* Y4Sc3Mn8MoN4 [Cmme]: ML-r²SCAN interband part of Im ε(ω) at a photon energy of 5 eV 6.94
* BaLaCoBi₇ [P6₃/mmc]: ML-r2SCAN+rVV10 interband part of Im ε(ω) at a photon energy of 5 eV 6.23